crystal & symmetry & functional & shear modulus [GPa] \\
\hline
trigonal VZnSrF$_6$ & P312 & ML-r2SCAN+U & 24 \\
Zr2AgPt & P4/mmm & ML-r2SCAN & 39 \\